Surrogate-model predictions

ML-HSE06 run on monoclinic HfO2 [P21/c], I on O's site next to Sc on Hf's site finished: E_bind (energy released on pairing) for (I(O)-Sc(Hf))⁺⁶ from I(O)⁺⁵ + Sc(Hf)⁺¹ = 2.19 eV
ML-HSE06 run on 4H-silicon carbide, Ge-Cr pair (Ge(Si)–Crᵢ) (remark: shallow levels aren't counted) finished: (+1/+2) double donor level above the valence band = 1.01 eV
estimated HSE06 run on ZB gallium arsenide, La-Ta pair (La(Ga)–Ta(Ga)) finished: E_bind (energy released on pairing) for Fermi energy at the valence band edge = 0.11 eV
surrogate HSE06 run on alpha-quartz silica [P3₂21], Na-vacancy pair (Na(Si)–V(O)) (remark: shallow levels aren't counted) finished: (+1/+3) transition level above the valence band = 0.05 eV
ML-estimated HSE06 run on rhombohedral LaAlO3 [R-3c], Mg on Al's site next to P on La's site finished: E_bind (energy released on pairing) for (Mg(Al)-P(La))⁻³ from Mg(Al)⁻¹ + P(La)⁻² = 0.12 eV
ML-predicted HSE06 run on rutile GeO2 [P42/mnm], C on Ge's site next to P on Ge's site (remark: shallow levels aren't counted) finished: (+1/+2) double donor level above the valence band = 0.1 eV
surrogate HSE06 run on bixbyite indium oxide, Ca-Si pair (Ca(In)–Si(In)) finished: E_bind (energy released on pairing) for (Ca(In)-Si(In))⁺¹ from Ca(In)⁰ + Si(In)⁺¹ = 0.76 eV
ML-estimated HSE06 run on rutile tin dioxide [P4₂/mnm], I-vacancy pair (I(O)–V(Sn)) finished: E_bind (energy released on pairing) for neutral pair from neutral constituents = 5.25 eV
estimated HSE06 run on monoclinic gallium oxide, Mo-Ga pair (Mo(Ga)–Gaᵢ) finished: E_bind (energy released on pairing) for Fermi level at the host's own trapped hole's level = -2.8 eV
ML-HSE06 run on α-alumina [R3̄c], B-Mg pair (B(Al)–Mg(Al)) finished: E_bind (energy released on pairing) for (B(Al)-Mg(Al))⁺¹ from B(Al)⁺¹ + Mg(Al)⁰ = 0.82 eV
ML-predicted HSE06 run on diamond (carbon), Be-Cu pair (Be(C)–Cuᵢ) finished: E_bind (energy released on pairing) for (Be(C)-Cuᵢ)⁰ from Be(C)⁻¹ + Cuᵢ⁺¹ = 3.17 eV
surrogate HSE06 run on zircon-type ZrSiO₄, Ti-vacancy pair (Ti(Zr)–V(Si)) (remark: shallow levels aren't counted) finished: (-4/-1) transition level above the valence band = 2.93 eV
ML-predicted HSE06 run on molybdenite (molybdenum disulfide) [P6₃/mmc], Be-Be pair (Be(Mo)–Be(Mo)) (remark: shallow levels aren't counted) finished: (-2/-1) double acceptor level above the valence band = 0.62 eV
ML-estimated HSE06 run on periclase (magnesium oxide), Zn-K pair (Zn(Mg)–Kᵢ) (remark: shallow levels aren't counted) finished: (-1/0) acceptor level above the valence band = 6.42 eV
ML-predicted HSE06 run on 2H-aluminum nitride, Lu-Zr pair (Lu(Al)–Zr(Al)) (remark: shallow levels aren't counted) finished: (0/+1) donor level above the valence band = 4.28 eV
surrogate HSE06 run on zinc-blende SiGe [F-43m], N on Si's site next to a vacancy of Si, an ordered alloy finished: E_bind (energy released on pairing) for (N(Si)-V(Si))⁺¹ from N(Si)⁺¹ + V(Si)⁰ = 0.49 eV